Estimates, from a fitted model

# ML-estimated bandgap [eV]
Sr2Si3PbO9 | 4.58
Ce₂CsCuO₄ | 2.47
NbP₂S₇V | 1.06
Cs₀.₂Na₀.₈F | 10.25
Mn2O4Pt | 2.08
BHS₂ | 4.28
Bi₄MnS₉Sr₂ | 1.09
Be₀.₁AlAgHg₁.₉Se₄ | 1.07
BaF₁₅Sb₂Se₃Tb₃ | 3.37
NdIn₂.₈Ga₀.₂Se₆ | 1.36
Cu₀.₉₄Zn₀.₀₆BiTeO | 0.38
Ga₀.₇₄Fe₁.₂₆O₃ | 2.12
Sr₂Mn₀.₉₉Co₀.₀₁Ge₂O₇ (P4̄2₁m) | 3.49
HgLa₂Mg₂S₆ | 2.60
KLa(TeO4)2 | 3.48
Pr₀.₀₂Y₀.₉₈PO₄ | 8.51
Cs₂Ho₂O₁₀Ti₃ | 3.49
GaTe8Mo4 | 0.13
Sr₀.₆Ba₁.₄MgWO₆ | 3.48
MgTe₀.₉₅Se₀.₀₅ | 3.43
C₀.₄Ge₀.₆ (P6₃/mmc) | 1.51
Ag₁.₈₈Li₀.₁₂S | 1.20
Zn₀.₈Mn₀.₂Ga₂Se₄ | 2.41
B₈ClLi₃O₁₃ | 7.71
AgBa₀.₂₄Tm₀.₇₆Se₂ | 1.70
Ca₂CuH₂O₂ | 2.69
Co₂O₂Pb₂Se₂Zn | 1.03
SrHI₀.₄Br₀.₆ | 4.36
La₀.₀₃Sm₀.₉₇IO | 4.28
Cd₄Si₀.₂Ge₀.₈S₆Co₀.₀₀₅ | 2.55
HfMoO5 | 3.30
Ti₀.₈Ge₀.₂O₂ | 3.12